## BaCu2Te2 (space group Pnma, orthorhombic), Sr_i center
an ML model of the study of a defect (r²SCAN, against HSE06's band edges) results
remark: further charges may be stable
defect's formation energy in mid-gap, under the growth that favours it: 4.81 eV

## MnFeVO5 (space group Pnma)
ML-hybrid DFT (HSE06) results
estimated band gap: 2.45 eV

## β-Al0.25In0.25Ga1.5O3/β-In0.5Al1.5O3 interface (substrate: β-Ga2O3(−201))
an ML model of a dielectric-dependent hybrid+SOC results
remark: this method failed a lab check
hole barrier from the first layer into the second: 0.17 eV

## a-Se0.37Te0.3Si0.21Sb0.12
ML-r²SCAN with HSE06's shift results
remark: a learned potential made the glass; this method failed a lab check
estimated Tauc gap: 1.37 eV

## Y2Ni4ZnGa3 (space group P-4m2, tetragonal), (001) facet
ML-DFT (r2SCAN) results
surface energy: 1.59 J/m²

## Sc3AlO (space group C2/c), (24-1) surface
ML-DFT (r2SCAN) results
work function: 3.42 eV

## a-Si0.78Y0.22O1.89
an ML model of a learned potential results
density: 2.81 g/cm³

## Zn4NiSe5 (space group P1, triclinic)
ML-DFT (r2SCAN) results
shear modulus: 26.3 GPa

## 1L-SnSe supported on Co(10-10)
ML-r²SCAN+rVV10 with HSE06 band edges results
remark: this method failed a lab check
electron barrier: 0.52 eV

## Ga2O3 (space group C2/m, monoclinic), Fe_Ga center
ML-hybrid DFT (HSE06) results
remark: further charges may be stable
transition level above valence band (0/-1): 3.65 eV

## a-Se0.56Ge0.21S0.16Te0.07
ML-r²SCAN+D3 results
remark: a learned potential made the glass
formation energy: -0.11 eV/atom

## bilayer ZrTe2
ML-r²SCAN+rVV10 results
remark: this method failed a lab check
work of separation: 0.323 J/m²

## AuOs on amorphous ZrO2
ML-DFT (r2SCAN) results
remark: a learned potential made the glass; this method failed a lab check
effective work function: 4.62 eV

## RuS2(100)/trigonal La2O3(0001)
ML-r²SCAN+rVV10 with HSE06 band edges results
valence offset (film less substrate): 0.82 eV

## CsSO3F (space group P21/c, monoclinic)
ML-DFT (r2SCAN) results
mean electron mass: 0.54 electron masses

## ZrBe3Zn2Cr3Ga2 (space group P3m1)
ML-DFT (r2SCAN) results
estimated band gap: 0.00 eV